Calculated results with some random noise added

crystal & case & theory & binding energy (positive = bound) for Zr$_{\mathrm{Si}}$[0] + Cu$_{\mathrm{i}}$[+2] → (Zr$_{\mathrm{Si}}$-Cu$_{\mathrm{i}}$)[+2] [eV] \\
\hline
low quartz (silicon(IV) oxide) & Zr$_{\mathrm{Si}}$-Cu$_{\mathrm{i}}$ pair & approximate HSE & 0.11 \\